formula & symmetry & method & κ_L (avg., isotopically pure, 300 K, r2SCAN-BTE) [W m⁻¹ K⁻¹] \\
\hline
Bi2Te2O & R-3m & ML-r2SCAN+rVV10 & 2.05 \\